Surrogate-model predictions

Calculations on a single W atom replacing Zn next to Ca on the In sublattice in crystalline InGaZnO4, with Ga and Zn ordered in rows with ML-HSE06 yield a binding energy of the complex formed via Ca_In(-1) + W_Zn(+1) → Ca_In–W_Zn(0) of 0.37 eV.
Calculations on Ga_i carrying total charge +3 in zircon, ZrSiO4 with estimated r2SCAN yield a hopping barrier for long-range diffusion of 0.31 eV.
With ML-estimated HSE06, we obtain for the Hf vacancy as a nearest neighbour of the N-on-O substitution in monoclinic HfO2 (P21/c) a complex binding energy for total charge +4 of 4.93 eV.
With estimated HSE06, we obtain for the first-neighbour pair formed by Ba occupying one Zr site and a single Al atom replacing Zr in monoclinic ZrO2 (P21/c) a binding energy (positive if they attract) (Al_Zr(-1) + Ba_Zr(0) → Al_Zr–Ba_Zr(-1)) of 1.89 eV.
With estimated HSE06, we obtain for Hf replacing a Si atom next to Y substituting for Si in β-Si3N4 a binding energy when E_F lies at mid-gap of 0.05 eV.
Calculations on a single Si atom replacing Hf paired with substitutional Fe on the Hf site at nearest-neighbour distance in HfZrO4 (Pc) (an ordered alloy) with ML-estimated HSE06 yield a binding energy (positive if they attract) (Fermi level at mid-gap) of 0.26 eV.
Calculations on W on Ga's site next to a vacancy of N in wurtzite GaN (P63mc) with ML-predicted HSE06 (remark: shallow levels aren't counted) yield a ε(+4/+3) − E_V of 0.47 eV.
Calculations on Mg at a site normally held by Cu next to the C_Cu substitutional defect in Cu2O (Pn-3m) with ML-estimated HSE06 yield a Fermi-level-dependent binding energy at the valence band's top of 0.1 eV.
With ML-HSE06, we obtain for interstitial Be paired with an O_i interstitial in 2H-WSe2 (P63/mmc) a stabilization energy of the pair in Be_i(+2) + O_i(0) → Be_i–O_i(+2) of 0.46 eV.
With ML-HSE06, we obtain for a complex of the Sb_B substitutional defect and Ta on the B sublattice at nearest-neighbour separation in bulk hexagonal BN (remark: shallow levels aren't counted) a thermodynamic charge transition level (+4/+2) from the valence band of 0.9 eV.
Calculations on the nearest-neighbour configuration of an extra Co atom between lattice sites and F at a site normally held by O in bixbyite Y2O3 with surrogate HSE06 (remark: shallow levels aren't counted) yield a E_C − ε(-1/-2) of 0.24 eV.
Calculations on In on Ga's site next to Li on Ga's site in beta-Ga2O3 with estimated HSE06 yield a binding energy (positive if they attract) (between neutral defects) of 0.08 eV.